Estimated by a model fitted to DFT

baddeleyite-type HfO2, single N interstitial as a nearest neighbour of Lu substituting for Hf by ML-HSE06 -> stabilization energy of the pair in Lu_Hf(-1) + N_i(0) → Lu_Hf–N_i(-1) 0.23 eV
β-Ga2O3 [C2/m], Se-on-O substitution in the first coordination shell of Hf on the Ga sublattice by ML-predicted HSE06 -> binding energy (positive if they attract) (between neutral defects) -0.4 eV
argutite (GeO2), complex of a P_O substitution and a Zn atom occupying a Ge site by ML-estimated HSE06 -> charge-conserving binding energy for P_O(0) + Zn_Ge(-2) → P_O–Zn_Ge(-2) 0.31 eV
monoclinic ZrO2 [P21/c], Ge on Zr's site next to S on O's site by ML-predicted HSE06 -> binding energy when E_F lies at the conduction band's bottom 0.62 eV
θ-Al2O3, Si_Al-Zn_Al pair by ML-HSE06 -> pair binding energy (Si_Al(+1) + Zn_Al(0) → Si_Al–Zn_Al(+1)) 0.15 eV
tetragonal SrTiO3 [I4/mcm], Fe_Sr substitution next to substitutional Sc on the Ti sublattice by surrogate HSE06 -> complex binding energy with E_F at mid-gap 0 eV
w-AlN, S_N substitution beside carbon in place of one aluminum atom by ML-estimated HSE06 -> binding energy with pair and constituents neutral 3.6 eV
Si2N2O [Cmc21], N_O substitutional defect and a single Na interstitial side by side by ML-estimated HSE06 -> binding energy (positive if they attract) (N_O(-1) + Na_i(-1) → N_O–Na_i(-2)) -0.16 eV
bixbyite In2O3, C on O's site next to Ca on In's site by estimated HSE06 -> complex binding energy with E_F at mid-gap 3.18 eV
diamond cubic Si [Fd-3m], interstitial sodium next to an oxygen interstitial by estimated HSE06 -> binding energy evaluated at the conduction band's bottom 0.35 eV
CuAu-I ordered InGaAs2, C_In-O_i complex, an ordered alloy by ML-predicted HSE06 -> binding energy, neutral complex from neutral partners 0.66 eV
crystalline InGaZnO4, with Ga and Zn ordered in rows, extra H atom between lattice sites in the first coordination shell of Sn substituting for Ga by ML-predicted HSE06 -> defect-pair binding energy for Sn_Ga(+1) + H_i(+1) → Sn_Ga–H_i(+2) -0.36 eV
rock-salt MgO, Ba on Mg's site next to Re on Mg's site by ML-HSE06 -> binding energy at E_F = the conduction band's bottom 0.34 eV
zinc-blende GaAs [F-43m], Mg on Ga's site next to Mn on Ga's site by ML-predicted HSE06 -> charge-neutral pair binding energy 0.43 eV
C [Fd-3m], Al-on-C substitution with interstitial F as its nearest neighbour by estimated HSE06 -> fixed-charge binding energy for Al_C(0) + F_i(-1) → Al_C–F_i(-1) 1.35 eV
Hf0.5Zr0.5O2 in hafnia's polar orthorhombic form, with Hf and Zr in alternate (001) planes, O on Zr's site next to P on Zr's site by estimated HSE06 -> binding energy (positive if they attract) (between neutral defects) 2.54 eV
wurtzite BeO [P63mc], Zr_Be-F_i complex by ML-estimated HSE06 -> energy lowering upon pairing, Zr_Be(-2) + F_i(-1) → Zr_Be–F_i(-3) 1.35 eV
4H-SiC, complex of gallium in place of one carbon atom and indium replacing a carbon atom by estimated HSE06 -> fixed-charge binding energy for Ga_C(+1) + In_C(+1) → Ga_C–In_C(+2) 1.11 eV
wurtzite GaN, interstitial Cu next to interstitial H by ML-HSE06 -> charge-conserving binding energy for Cu_i(+1) + H_i(-1) → Cu_i–H_i(0) 1.28 eV
low quartz (SiO2), B on Si's site next to a vacancy of Si by surrogate HSE06 -> binding energy (attraction positive) for B_Si(-1) + v_Si(-3) → B_Si–v_Si(-4) -1.23 eV
B3 AlAs, substitutional Be on the Al sublattice next to a Cu_i interstitial by ML-estimated HSE06 -> binding energy associated with Be_Al(-1) + Cu_i(+1) → Be_Al–Cu_i(0) 0.67 eV
diamond-cubic Ge [Fd-3m], Cl_i defect and substitutional Ga on the Ge site side by side by ML-HSE06 -> association energy for Ga_Ge(-1) + Cl_i(+1) → Ga_Ge–Cl_i(0) 0.68 eV
hexagonal La2O3 [P-3m1], nearest-neighbour configuration of interstitial Li and the As_La substitutional defect by ML-HSE06 -> energy gain upon As_La(-4) + Li_i(0) → As_La–Li_i(-4) 1.23 eV
zinc-blende SiGe, nearest-neighbour configuration of one B atom in place of a host Si atom and an interstitial Cr atom, an ordered alloy by estimated HSE06 -> binding energy (positive if they attract) (between neutral defects) 1.39 eV
β-Si3N4, nearest-neighbor pair of magnesium replacing a silicon atom and lanthanum replacing a silicon atom by ML-HSE06 -> fixed-charge binding energy for La_Si(0) + Mg_Si(0) → La_Si–Mg_Si(0) 1.59 eV
zinc-blende CdTe, F on Te's site next to a vacancy of Te by estimated HSE06 -> energy lowering upon pairing, F_Te(-1) + v_Te(0) → F_Te–v_Te(-1) 0.48 eV
B4 ZnO, S_O-Co_i pair by ML-predicted HSE06 -> binding energy (positive if they attract) (S_O(0) + Co_i(+2) → S_O–Co_i(+2)) 0.08 eV